Properties predicted by machine learning for possibly hypothetical materials:

ML-r2SCAN+rVV10 run on Li2MgSe4Sn [No. 10] finished: estimated E_gap = 0.2 eV
ML-r2SCAN+rVV10 run on ZrRh3(100) on an AlGa3N4(010) [wurtzite (11-20)] substrate (remark: this method failed a lab check) finished: work of separation per unit area = 3.1 J/m2
ML-r2SCAN with HSE06's shift run on In19Si10Te21Se50 glass (remark: a learned potential made the glass; this method failed a lab check) finished: estimated optical gap E_opt from Tauc extrapolation = 1.2 eV
ML-DFT (r2SCAN) run on N2OZn2Zr [No. 186], temperature: 300 finished: lattice contribution to the thermal conductivity at room temperature (directional average, single isotope per element, r2SCAN + BTE) = 15 W m-1 K-1
ML-DFT (PBEsol) run on As8In2La3Y3 [No. 132] finished: shear modulus of elasticity = 37 GPa
ML-r2SCAN+rVV10 run on TaAs2(20-1) on a SrBi2O4(100) substrate (remark: this method failed a lab check) finished: work of separation per unit area = 0.5 J/m2
ML-hybrid DFT (HSE06) run on Ba2CdSbP [P21/m], interstitial Ba (remark: further charges may be stable) finished: trap level E_t − E_v (1+/0) = 0.9 eV
ML-hybrid DFT (HSE06) run on Bi3TiSe4 [Pmn21] finished: estimated E_gap = 0.0 eV